tetragonal Zr2Hg2Ni (I4/mmm), (001) slab by ML-RPBE => E_ads(N) from RPBE 1.5 eV
Pd5Sn3 (Cmmm), (221) surface by an ML model of the study of adsorption in HSE06+D4 (starting from r²SCAN+rVV10's structures) => E_ads(S) from HSE06+D4 -0.9 eV
trigonal Pd2As3S (P-3m1), (10-14) slab by an ML model of the study of adsorption in HSE06 (starting from r²SCAN+rVV10's structures) => adsorption energy E_ads of HCOO calculated with the HSE06 hybrid functional -0.7 eV
triclinic Ti13S24 (P-1), (010) slab by an ML model of the study of adsorption in HSE06 (starting from r²SCAN's structures) => DFT-HSE06 adsorption energy of atomic hydrogen -0.2 eV
monoclinic NiCuAs2 (P2_1/m), (011) slab by ML-RPBE => RPBE Ead(CO) -0.5 eV
orthorhombic ZrAgHg (Pnma), (102) slab by an ML model of the study of adsorption in HSE06+D4 (starting from r²SCAN+rVV10's structures) => E_ads of CO (HSE06+D4) -2.2 eV
Mg3Zn2SiS8 (Pca21), (010) surface by an ML model of the study of adsorption in HSE06 (starting from r²SCAN's structures) => DFT-HSE06 adsorption energy of atomic hydrogen 0.6 eV
rhombohedral NiCr3S6 (R-3), (0001) slab by an ML model of the study of adsorption in HSE06 (starting from r²SCAN+rVV10's structures) => adsorption energy E_ads of CO calculated with the HSE06 hybrid functional -1.0 eV
hexagonal Fe6BeGa (P-6m2), (10-10) slab by ML-r2SCAN meta-GGA => oxygen adsorption energy calculated with the r²SCAN functional -1.1 eV
tetragonal Sr2Pd4Zn3Ge (P-4m2), (210) slab by ML-RPBE => E_ads(N) from RPBE 0.7 eV
triclinic Ti2Y5 (P-1), (10-1) slab by an ML model of the study of adsorption in HSE06+D4 (starting from r²SCAN+rVV10's structures) => E_ads of CO (HSE06+D4) -3.7 eV
NiNb2O6 (Pbcn), (001) surface by an ML model of the study of adsorption in HSE06+D4 (starting from r²SCAN's structures) => E_ads of OH (HSE06+D4) 1.4 eV
Pd3AuB2Sn2 (Cm), (10-1) surface by ML-r2SCAN meta-GGA => *CO adsorption energy ΔE from r2SCAN -0.9 eV
hexagonal niobium monotelluride (NbTe) (P6_3/mmc), (10-10) slab by an ML model of the study of adsorption in HSE06 (starting from r²SCAN+rVV10's structures) => adsorption energy E_ads of CO calculated with the HSE06 hybrid functional -1.7 eV
orthorhombic YNiGe3 (Cmmm), (131) slab by ML-RPBE => RPBE Ead(CH3) 0.8 eV
tetragonal GaCo4Te4 (P4_2/nmc), (001) slab by ML-RPBE => E_ads(S) from RPBE 0.8 eV